Estimates for ideal, clean interfaces

ML-estimated r2SCAN+rVV10 run on hexagonal C (0001) on a cubic SrTl (111) substrate finished: W_sep = 0.69 J/m²
ML-estimated r2SCAN+rVV10 run on cubic LaSe (100) on a trigonal Co2AlSi2 (01-11) substrate finished: W_sep = 1.59 J/m²
ML-estimated r2SCAN+rVV10 run on CaCu5-type YCo5 (10-10) on a tetragonal Ba2ZnN2 (101) substrate (remark: this method failed a lab check: work of separation) finished: W_sep = 0.85 J/m²
ML-estimated r2SCAN+rVV10 run on tetragonal Ti5Te4 (110) on a trigonal SrZn2As2 (0001) substrate (remark: this method failed a lab check: work of separation) finished: W_sep = 0.66 J/m²
ML-estimated r2SCAN+rVV10 run on Be(0001) on N-ended Ti3AlN(001) (antiperovskite structure) (remark: this method has passed no lab check, and failed one on pairs that react) finished: W_sep = 2.81 J/m²
ML-estimated r2SCAN+rVV10 run on NiAl (110)/Ta-terminated TaN (10−11) (tungsten carbide type) stack (remark: this method has passed no lab check, and failed one on pairs that react) finished: W_sep = 3.65 J/m²
ML-estimated r2SCAN+rVV10 run on Ccce AuSn4(010) on Pm-3m BaMoO3(100) finished: W_sep = 0.98 J/m²
ML-estimated r2SCAN+rVV10 run on P213 PtAl(100) on Fd-3m YNi2(100) finished: W_sep = 3.62 J/m²
ML-estimated r2SCAN+rVV10 run on orthorhombic SrRuO3 (100) on a cubic PbTe (110) substrate (remark: this method failed a lab check: work of separation) finished: W_sep = 0.87 J/m²
ML-estimated r2SCAN+rVV10 run on Pnma TiSi(001) on Fd-3m YRh2(110) finished: W_sep = 3.68 J/m²
ML-estimated r2SCAN+rVV10 run on hexagonal Zr (0001) on an orthorhombic CaZrO3 (100) substrate (remark: this method failed a lab check: work of separation) finished: W_sep = 2.27 J/m²
ML-estimated r2SCAN+rVV10 run on α-Pt2Si (100) on a MAX-phase Ti2GaN (0001) substrate finished: W_sep = 4.8 J/m²
ML-estimated r2SCAN+rVV10 run on P63/mmc Nb2AlC(0001) on P-31c Ti3O(10-10) finished: W_sep = 4.09 J/m²
ML-estimated r2SCAN+rVV10 run on cubic YP (100) on a hexagonal PtSb (10-10) substrate finished: W_sep = 0.7 J/m²
ML-estimated r2SCAN+rVV10 run on cubic LaH2 (111) on a cubic BaMoO3 (100) substrate finished: W_sep = 2.02 J/m²
ML-estimated r2SCAN+rVV10 run on Cu3Au (111)/Al-terminated 312 MAX-structured Ti3AlC2 (0001) stack (remark: this method has passed no lab check, and failed one on pairs that react) finished: W_sep = 3.09 J/m²